Estimates, from a fitted model

Columns: ML-estimated ionization energy [electron volts]; ML-estimated thermal conductivity λ [W/(cm K)]; ML-estimated melting point [K]; ML-estimated volume per atom [Å³/atom]
CsRb2TiF6, 3.1 0.0083 1069 19.44
Al4MgP4Se, 6.2 0.105 2093 21.3
GaInBa3As3P, 3.5 0.0093 1496 29.7
Si0.05GeH6CI3N0.95, 5.5 0.0114 488 19.27
Mg0.7Ca0.3F2, 10.2 0.059 1399 12.04
Si2TeO, 5.1 0.0401 914 22.9
ZnCeN2, 4.3 0.077 1876 13.43
In0.12Ga0.88As, 5.4 0.109 1326 23.2